Learned estimates of DFT results for real and hypothetical materials (not calculations).

## monolayer ZrS3 on TiS2
ML-r²SCAN+rVV10 with HSE06 band edges results
remark: this method failed a lab check
n-SBH: 1.20 eV

## monolayer SnS2 on Bi(0001)
ML-r²SCAN+rVV10 with HSE06 band edges results
remark: this method failed a lab check
n-SBH: 0.20 eV

## PdSe2 monolayer contacted by Cu(111)
ML-r²SCAN+rVV10 with HSE06 band edges results
remark: this method failed a lab check
n-SBH: 0.91 eV

## h-BN monolayer contacted by AuAl2(111)
ML-r²SCAN+rVV10 with HSE06 band edges results
remark: this method failed a lab check
n-SBH: 2.41 eV

## monolayer PtTe2 on TiSe2
ML-r²SCAN+rVV10 with HSE06 band edges results
remark: this method failed a lab check
n-SBH: 0.98 eV

## TiS3 monolayer contacted by ZrSiS
ML-r²SCAN+rVV10 with HSE06 band edges results
remark: this method failed a lab check
n-SBH: 0.33 eV

## Sb2Te3 monolayer contacted by ZrSiTe
ML-r²SCAN+rVV10 with HSE06 band edges results
remark: this method failed a lab check
n-SBH: 0.39 eV

## h-BN monolayer contacted by Bi(0001)
ML-r²SCAN+rVV10 with HSE06 band edges results
remark: this method failed a lab check
n-SBH: 2.83 eV

## monolayer PtS2 on VTe2
ML-r²SCAN+rVV10 with HSE06 band edges results
remark: this method failed a lab check
n-SBH: 0.74 eV

## MoTe2 monolayer contacted by Hf(10-10)
ML-r²SCAN+rVV10 with HSE06 band edges results
remark: this method failed a lab check
n-SBH: 0.73 eV

## α-In2Se3 monolayer (tetrahedral In down) contacted by Sb(0001)
ML-r²SCAN+rVV10 with HSE06 band edges results
remark: this method failed a lab check
n-SBH: 0.42 eV

## WSi2N4 monolayer contacted by ZrC(100)
ML-r²SCAN+rVV10 with HSE06 band edges results
remark: this method failed a lab check
n-SBH: 0.73 eV

## HfS2 monolayer contacted by Cr(100)
ML-r²SCAN+rVV10 with HSE06 band edges results
remark: this method failed a lab check
n-SBH: 0.59 eV

## monolayer PtS2 on ZrSiS
ML-r²SCAN+rVV10 with HSE06 band edges results
remark: this method failed a lab check
n-SBH: 0.72 eV

## BiOBr monolayer contacted by PtTe
ML-r²SCAN+rVV10 with HSE06 band edges results
remark: this method failed a lab check
n-SBH: -0.04 eV

## GaS monolayer contacted by Fe(110)
ML-r²SCAN+rVV10 with HSE06 band edges results
remark: this method failed a lab check
n-SBH: 0.74 eV

## PdS2 monolayer contacted by Rh(111)
ML-r²SCAN+rVV10 with HSE06 band edges results
remark: this method failed a lab check
n-SBH: 0.80 eV

## HfSe2 monolayer contacted by VTe2
ML-r²SCAN+rVV10 with HSE06 band edges results
remark: this method failed a lab check
n-SBH: 0.27 eV

## SnSe2 monolayer contacted by ZrSiTe
ML-r²SCAN+rVV10 with HSE06 band edges results
remark: this method failed a lab check
n-SBH: 0.24 eV

## ZrS2 monolayer contacted by Pd(110)
ML-r²SCAN+rVV10 with HSE06 band edges results
remark: this method failed a lab check
n-SBH: 0.61 eV

## monolayer InSe on Td-MoTe2
ML-r²SCAN+rVV10 with HSE06 band edges results
remark: this method failed a lab check
n-SBH: 0.73 eV

## monolayer GaS on As(0001)
ML-r²SCAN+rVV10 with HSE06 band edges results
remark: this method failed a lab check
n-SBH: 0.76 eV

## ZrSe2 monolayer contacted by Rh(111)
ML-r²SCAN+rVV10 with HSE06 band edges results
remark: this method failed a lab check
n-SBH: 0.41 eV

## MoSSe monolayer (Se side down) contacted by ZrSiTe
ML-r²SCAN+rVV10 with HSE06 band edges results
remark: this method failed a lab check
n-SBH: 1.32 eV